Estimates, from a fitted model

# ML-estimated bulk modulus K [gigapascals]; ML-estimated Young's modulus [GPa]; ML-estimated formation enthalpy [eV/atom]; ML-estimated coefficient of thermal conductivity [W/(m K)]
Pd0.9Sc0.1: 180 150 -0.34 47
BaDy2Al2O7 (I4/mmm): 170 250 -3.65 3.4
BaGeS3: 30 41 -1.37 1.1
HfFe3Ag5S9: 61 50 -0.57 0.9
B0.67La0.58N0.42 (F-43m): 120 200 -1.08 20
ZrBr2: 33 51 -1.54 4.4
Gd0.97Er0.03Pd3B0.35 (Pm-3m): 150 130 -0.81 19
ErHg3 (P63/mmc): 72 56 -0.43 23
MgB2S4: 62 80 -0.86 4.7
Ca8Pr2Sb4O21: 130 160 -2.88 1.8
HfGd2O5: 140 170 -3.83 3.6
Li6AlSiC4 (P63/mmc): 70 130 -0.22 6.2
FeCu2GeTe4: 52 56 -0.15 2.7
Ge6Yb: 74 100 -0.23 13
BaGe2Sb2: 46 60 -0.48 2.0
CaCeDy2TeO5: 100 120 -3.47 2.6
IrAs2O7: 80 110 -1.20 9
SbS: 27 37 -0.27 1.4
TbYV2ZnS9: 58 70 -1.40 1.1
Rb7Mn2Cl11: 19 24 -2.09 1.0
YbBrGe: 35 52 -1.37 3.4
NdSnTl: 55 73 -0.61 11
CaPd6: 140 150 -0.28 41
Nb1.06Pd2.94: 210 250 -0.37 44